Crystal & Space group & Method & Formation energy per atom [eV atom⁻¹] \\
\hline
SrZn3Cd12Te16 & I-43m & ML-HSEsol & -0.60 \\
Y-Pd compound Y$_{3}$Pd & Pnma, No. 62 & ML-r²SCAN & -0.47 \\
Zn$_{10}$AsP$_{3}$O$_{20}$ & P1, No. 1 & ML-r2SCAN+U & -1.94 \\
Rb2NbCl6 & I4/mmm & ML-r2SCAN+rVV10 & -2.00 \\
barium scandium iridium oxide (BaScIrO$_{6}$) & P312, No. 149 & ML-r²SCAN & -2.07 \\
tin tantalum oxide (SnTaO$_{3}$) & P2/c, No. 13 & ML-r2SCAN+rVV10 & -2.42 \\
barium gold telluride (BaAu$_{2}$Te$_{2}$) & Pnma, No. 62 & ML-r²SCAN & -0.85 \\
DyCo₂HC & P4/mmm & ML-r²SCAN & -0.23 \\